Estimates, from a fitted model

For each compound: ML-estimated band gap [eV]; ML-estimated electronic permittivity
tetragonal CsCuTe2 (I-42d): 0.60, 7.6
TmAg3Te3: 0.56, 11
Cs2NaP0.79V0.21O4: 3.92, 2.6
triclinic C22H18O1.98Se0.02 (P-1): 2.56, 3.1
ZrKPrO4 (P4/nmm): 5.02, 3.8
C3CuKN3S3: 2.85, 3.4
CdOSeSr: 2.40, 5.0
Eu2Si0.92Ge0.08O4 (P21/c): 2.54, 3.5
Cl6Sb2V: 2.00, 4.4
RbSm(PS3)2: 2.89, 4.9
Al0.53Ga1.47O3: 5.41, 3.4
Ga4GeSe7: 2.48, 6.9
CeCuHgS3: 1.63, 8
Li0.92Ag0.08AlSe2: 3.69, 4.6
Ge0.95Pb0.05Se: 1.04, 16
InPO0.2S3.8: 3.26, 5.0
CsZr0.12W1.88O6: 3.21, 4.2
FeMoO6Y2: 0.74, 5.3
tetragonal Pb0.4Ca0.3Sr0.276Ba0.024MoO4 (I41/a): 3.63, 4.3
Si0.8Sn0.2O2: 6.05, 2.6
Ba2BN2Cl: 3.50, 3.5
O14P4Ta3: 4.30, 3.3
Ge3HgRb2Se8: 2.15, 5.7
Na2O2Pd: 1.69, 4.2
AsCe3I2S5: 2.14, 5.7
Er3Ir9S22: 1.33, 12
BiOF0.1Br0.9: 2.77, 6.1
BiI9PdRb2: 1.24, 5.4
BeBr0.04Cl1.96: 7.90, 2.7
tetragonal Ba2Cu0.9Pb0.1Cl2O2 (I4/mmm): 2.08, 4.3
AgK3Se4Ti: 1.92, 4.5
RbNiCS3F: 2.33, 4.0